The following values are all machine-learning estimates of the named functional's results, rather than calculations or measurements. Some random noise has been added.

The estimated r2SCAN+rVV10 number for the relaxed work of adhesion of a film of Hf(0001) on HfO2(111) (baddeleyite structure) with N at a dose of 7.5e14 cm^-2 at the interface (remark: this method failed a lab check: a work of adhesion's change between two substrates) is about 2.30 J/m².
For substitutional Se on the O site as a nearest neighbour of the Zn monovacancy in ZnO, estimated HSE06 gives the pair dissociation energy (energy needed to split the neutral pair into isolated neutral defects) as 0.9 eV.
What does estimated HSE06 give for the attachment energy (one extra neutral interstitial joining a neutral cluster, positive if bound) of the Li interstitial attached to the Te4V complex in Ge (Fd-3m)? 0.7 eV.
The neutral complex binding energy obtained with estimated HSE06 for an extra C atom between lattice sites as a nearest neighbour of one Ta atom in place of a host Si atom in silicon is 3.2 eV.
The estimated HSE06 result for the pair stabilization energy (energy saved by combining two neutral defects into a neutral complex) of the Ni_i defect in the first coordination shell of an extra F atom between lattice sites in SiGe (F-43m) is about 0.6 eV.
Applied to the Bi (arsenic type)/Ge(111) interface with an interstitial O atom (remark: an idealized interface), estimated r2SCAN gives the dopant segregation energy (positive if the dopant prefers the semiconductor interior to every interface site) as -0.9 eV.
In this work, the pairwise binding energy for the Pt_Ti substitutional defect adjacent to interstitial Cl in rutile TiO2 (remark: all defects neutral) at the estimated HSE06 level is 0.9 eV.
Using estimated HSE06, we find that the defect-pair binding energy (all species neutral, positive for attraction) for the N monovacancy in Si3N4 after capturing one Zn atom in an interstitial position is 2.9 eV.
The estimated r2SCAN number for the work of separation after relaxation of the Cu(111)/B-ended NbB2(0001) (aluminium diboride structure) interface with Al at an areal density of 9.3 nm^-2 (remark: not checked against measurements) is about 2.76 J/m2.
Next is F substituting for Ge and a substitutional Hf atom on neighbouring sites in germanium, where estimated HSE06 puts the pair binding strength (energy by which the neutral pair lies below its separate neutral constituents) at about 2.8 eV.
As for one H atom in an interstitial position where LaGe meets Si(111) (remark: an idealized interface), the interfacial segregation energy (energy at the preferred interface site, taking the semiconductor interior as zero) with estimated r2SCAN comes out at -1.50 eV.
The defect-pair binding energy (all species neutral, positive for attraction) obtained with estimated HSE06 for rock-salt MgO containing a single Fe atom replacing Mg and the Mn_i defect as nearest neighbours is 3.11 eV.
